Estimates, from a fitted model

Caption: P1 Rb3 S11 Ta2 (Cc, No. 9) unit cell. ML-estimated band gap: 1.8 electronvolts.
Caption: Sn0.89Ge0.11Se unit cell. ML-estimated band gap: 0.9 electronvolts.
Caption: K0.7Li0.3MgVO4 unit cell. ML-estimated band gap: 3.4 electronvolts.
Caption: Dy3In0.4Ga0.6S6 unit cell. ML-estimated band gap: 2.7 electronvolts.
Caption: ZrW2Se0.64O7.36 unit cell. ML-estimated band gap: 3.3 electronvolts.
Caption: Ag5 Er2 Nb3 Rb6 S16 unit cell. ML-estimated band gap: 1.8 electronvolts.
Caption: Zn0.9Mg0.1Se unit cell. ML-estimated band gap: 2.7 electronvolts.
Caption: Cd1 Sb4 unit cell. ML-estimated band gap: 0.35 electronvolts.
Caption: S0.1Se0.9 unit cell. ML-estimated band gap: 0.8 electronvolts.
Caption: CuGa0.91In0.09S2 unit cell. ML-estimated band gap: 2.3 electronvolts.
Caption: Ce1 Cl2 O2 Sb1 unit cell. ML-estimated band gap: 1.9 electronvolts.
Caption: Ce0.95Nd0.05SO unit cell. ML-estimated band gap: 2.2 electronvolts.